Machine-learning estimates for known or invented materials.

ML-r2SCAN predicts that a neutral missing Mg atom in Sr₂MgBi₂ (space group #36) (Mg-rich) has a formation energy of 2.08 eV.